Estimates, from a fitted model

For each compound: ML-estimated refractive index n; ML-estimated band-gap energy [eV]; ML-estimated bulk modulus [gigapascals]; ML-estimated volume per atom [Å³]
Sr3Mo2S7 is 2.74 1.04 58 23
Ca3Ga2Ti3O12 is 2.10 3.61 155 11.4
Li3FeF6 is 1.49 4.07 56 10.2
ZrS0.9Se0.1O4 is 1.77 4.68 58 14.4
Y2Se4S15 is 2.38 2.10 16.9 25
Cr0.94PbS0.06O4 is 2.34 2.33 51 14.7
CdSe0.66S0.34 is 2.46 1.90 56 27
As7Cd9Sc is 3.90 0.33 60 24
As2H4O9Zr is 1.69 5.18 44.1 11.6
Yb0.1Nd0.9NbCa0.007Ru0.006O4.022 (Pnna) is 2.14 4.27 149 13.2
Sr2BaGe4SO14 is 1.69 5.17 78 14.3
Ba7Mg2Cd6Sb6P4 is 3.67 0.75 39.7 31
Tc2Ag2Bi6S3O26 is 2.13 2.54 59 14.2
CsTeCl3 is 1.98 2.32 12.5 34
RbP3(TeO6)2 is 1.78 4.41 39.7 14.4
La3PTe2O is 3.04 1.15 56 29